Learned estimates of DFT results (not first-principles results)

ZnS0.1875Se0.3125Te0.5/Zn0.875Mg0.125S0.375Te0.625 heterostructure on a (110) GaAs0.125Sb0.875 substrate / ML-HSE06+SOC (remark: this method failed a lab check) / conduction band offset of Zn0.875Mg0.125S0.375Te0.625 with respect to ZnS0.1875Se0.3125Te0.5 0.1 eV